Learned estimates of DFT results (not simulated directly)

Task: estimate the ML-r2SCAN+rVV10 result for Ni(111) on SiC(10−10) (4H structure) (remark: this method failed a lab check).
Answer: wetting angle θ 62 deg

Task: estimate the ML-r2SCAN+rVV10 result for TiN(001) on Si-ended Mo5Si3(110) (W5Si3 structure) (remark: this method failed a lab check).
Answer: wetting angle θ 97 deg

Q: What does ML-r2SCAN+rVV10 give for rhenium(0001) on top of ditungsten boride (101) (CuAl2 type) (remark: this method failed a lab check)?
A: The wetting angle θ is 48 deg.

Q: What does ML-r2SCAN+rVV10 give for Ni(111) on Sr-ended SrMoO3(001) (cubic perovskite structure) (remark: this method failed a lab check)?
A: The wetting angle θ is 114 deg.

Task: estimate the ML-r2SCAN+rVV10 result for titanium nitride (001) on top of V-terminated SrVO₃(001) (cubic perovskite type) (remark: this method failed a lab check).
Answer: wetting angle θ 82 deg

Q: What does ML-r2SCAN+rVV10 give for bismuth(0001) on top of copper aluminum oxide (01−12) (delafossite type) (remark: this method failed a lab check)?
A: The wetting angle θ is 70 deg.

Task: estimate the ML-r2SCAN+rVV10 result for Al(001) on LaAlO3(10−10) (rhombohedral perovskite structure) (remark: this method failed a lab check).
Answer: wetting angle θ 96 deg

Task: estimate the ML-r2SCAN+rVV10 result for silver(001) on top of Ga-terminated Ti₂GaC(0001) (211 MAX type) (remark: this method failed a lab check).
Answer: wetting angle θ 44 deg

Task: estimate the ML-r2SCAN+rVV10 result for silver(001) on top of copper aluminum oxide (01−12) (delafossite type) (remark: this method failed a lab check).
Answer: wetting angle θ 108 deg

Q: What does ML-r2SCAN+rVV10 give for ruthenium aluminide (110) on top of tin dioxide (101) (rutile type) (remark: this method failed a lab check)?
A: The wetting angle θ is 93 deg.

Q: What does ML-r2SCAN+rVV10 give for rhodium(111) on top of Nb-terminated niobium diboride (0001) (aluminium diboride type) (remark: this method failed a lab check)?
A: The wetting angle θ is 0 deg.

Task: estimate the ML-r2SCAN+rVV10 result for Ir(111) on Al-ended Ta2AlC(0001) (211 MAX structure) (remark: this method failed a lab check).
Answer: wetting angle θ 45 deg